Machine-learning estimates, not calculations

orthorhombic YSi(111) on a cubic Fe(100) substrate / ML-estimated r²SCAN+rVV10 / interfacial work of separation 3.74 J/m2
orthorhombic CuTe(001) on an orthorhombic ZnSiN2(120) substrate / ML-estimated r²SCAN+rVV10 (remark: this method failed a lab check: work of separation) / interfacial work of separation 0.4 J/m2
cubic Cu(111) on a tetragonal FeF2(001) substrate / ML-estimated r²SCAN+rVV10 (remark: this method failed a lab check: work of separation) / interfacial work of separation 1.16 J/m2
cubic CaF2(110) on a tetragonal Ba2OTe(001) substrate / ML-estimated r²SCAN+rVV10 / interfacial work of separation 0.35 J/m2
I4/mmm TiAl3(101) on Cmc21 K2S3(010) / ML-estimated r²SCAN+rVV10 (remark: this method failed a lab check: work of separation) / interfacial work of separation 2.61 J/m2
Ba(110) on a Li-terminated LiAlO2(101) (γ-LiAlO2 type) substrate / ML-estimated r²SCAN+rVV10 (remark: this method failed a lab check: a work of adhesion's change between two substrates) / interfacial work of separation 0.57 J/m2
Ti(0001) on a Ti-terminated Ti2GaC(0001) (211 MAX type) substrate / ML-estimated r²SCAN+rVV10 (remark: this method has passed no lab check, and failed one on pairs that react) / interfacial work of separation 4.39 J/m2
hexagonal Be(10-10) on a tetragonal Hf3Si2(100) substrate / ML-estimated r²SCAN+rVV10 / interfacial work of separation 3.69 J/m2
Fm-3m LaMg3(111) on Cmcm SrSn(010) / ML-estimated r²SCAN+rVV10 / interfacial work of separation 1.02 J/m2
hexagonal Os(10-11) on a tetragonal Mo5Si3(100) substrate / ML-estimated r²SCAN+rVV10 / interfacial work of separation 5.38 J/m2
hexagonal MnAs(10-10) on a cubic ZrB12(100) substrate / ML-estimated r²SCAN+rVV10 / interfacial work of separation 2 J/m2
W(110) on a HfSi(210) (FeB type) substrate / ML-estimated r²SCAN+rVV10 (remark: this method has passed no lab check, and failed one on pairs that react) / interfacial work of separation 4.26 J/m2
P6/mmm YCu5(0001) on R-3c CaCO3(0001) / ML-estimated r²SCAN+rVV10 (remark: this method failed a lab check: work of separation) / interfacial work of separation 0.95 J/m2
cubic K3AuO(110) on a cubic La2Hf2O7(110) substrate / ML-estimated r²SCAN+rVV10 / interfacial work of separation 0.93 J/m2
cubic SrMg(111) on a rhombohedral Bi2Te3(0001) substrate / ML-estimated r²SCAN+rVV10 (remark: this method failed a lab check: work of separation) / interfacial work of separation 1.65 J/m2
hexagonal GaN(0001)A on a cubic Be2C(111) substrate / ML-estimated r²SCAN+rVV10 / interfacial work of separation 2.88 J/m2